WMnRh2 (P4/mmm) by ML-r²SCAN -> estimated band-gap energy 0.00 eV
Mg4Zn3Ag8Au (No. 63) by ML-r²SCAN -> ħω_p 7.30 eV
Al4In4Ga3FeAs12 (No. 44) by ML-r²SCAN and r²SCAN+rVV10 -> high-frequency dielectric constant ε∞ 11.7
MoN contact to ZnSe(110) by ML-r²SCAN -> specific interfacial energy -1.97 J m⁻²
Na2MgBe3Tc2N8 (No. 2) by ML-HSEsol -> static dielectric constant ε0 11.8
MgGa2Te2Po2 (No. 2) by ML-r²SCAN+rVV10 -> estimated band-gap energy 0.71 eV
rhombohedral GeTe(11-20)/Sc2Te3(001) stack by ML-r²SCAN+rVV10 with HSE06 band edges -> valence-band offset (GeTe minus Sc2Te3) 0.03 eV
Y12Re3WO12 (No. 2) by ML-r²SCAN -> estimated band-gap energy 0.00 eV
Ba4CaZr5O15 (No. 123) by ML-r²SCAN -> high-frequency dielectric constant ε∞ 4.45
Tl2HgSiSe4 (No. 121), vacant silicon site (VSi) by ML-r²SCAN with HSE06 band edges (remark: further charges may be stable) -> (0/-) thermodynamic transition level above the valence band edge 0.56 eV
HfW2(100)/SrMg2Bi2(0001) junction by ML-r²SCAN+rVV10 (remark: this method failed a lab check) -> work of separation W_sep 2.58 J m⁻²
Rb2YSbS4 (R-3m), S on Sb's site, in the growth that favours it most by ML-r²SCAN+rVV10 with HSE06 band edges (remark: further charges may be stable) -> formation energy (EF = Eg/2) 1.22 eV